Calculated results with some random noise added

approximate HSE run on 2H-tungsten diselenide, nearest-neighbor Cl_Se–P_Se pair finished: E_bind (neutral pair from neutral constituents, positive = bound) = 1.73 eV
approximate HSE run on cubic boron arsenide, nearest-neighbor Si_B–Si_B pair finished: E_bind (Fermi level in the middle of the gap, positive = bound) = -0.71 eV